# Learned estimates of DFT results for possibly hypothetical materials (not first-principles results)

compound, symmetry, case, method, remark, ionization potential [eV]
Sc6RhO12 (scandium rhodium oxide), R-3, (11-20)-oriented surface, ML-r²SCAN, -, 5.45
RbK4CuAs2 (rubidium potassium copper arsenide), P63/mmc, (10-12)-oriented surface, ML-r²SCAN, -, 1.68
GaBr (gallium bromide), P-62c, (10-10)-oriented surface, ML-r2SCAN+rVV10, -, 5.25
YbOF3, P21/c, (10-2) surface, ML-r²SCAN, -, 8.15
CaSiN2(010) surface, Cmce, -, ML-r²SCAN, -, 2.38
Mg4Te3S, P-4m2, (114) surface, ML-r²SCAN, -, 6.07
Zn2FeScO5 (zinc iron scandium oxide), P63/mmc, (11-20)-oriented surface, ML-r2SCAN+U, -, 5.53
Y2H4S, R-3m, (0001) surface, ML-r²SCAN, -, 5.69
SrTb2Te2PbO10(10-1) surface, P21/c, -, ML-r²SCAN, 4f levels left out, 5.45
Na2CaSnSe4 (sodium calcium tin selenide), I-42m, (001)-oriented surface, ML-r2SCAN+rVV10, -, 4.84
La2Pr2Si3O12(411) surface, I-43d, -, ML-r2SCAN+rVV10, 4f levels left out, 5.71
Al2ThO4Te(001) surface, P4/mmm, -, ML-r2SCAN+rVV10, -, 5.93
AcBO3(010) surface, C2/c, -, ML-r²SCAN, -, 5.62
Sc2TiS5 (scandium titanium sulfide), C2/m, (110)-oriented surface, ML-r2SCAN+rVV10, -, 6.30
Sc2GaO4 (scandium gallium oxide), C2/c, (001)-oriented surface, ML-r²SCAN, -, 5.59
HfGe11N16(010) surface, Pm, -, ML-r²SCAN, -, 5.39